Estimates for ideal, clean interfaces

formula, functional, remark, ideal work of separation [J/m²]
W(110) on diamond-type C(111), surrogate r2SCAN+rVV10, this method failed its lab check, 2.97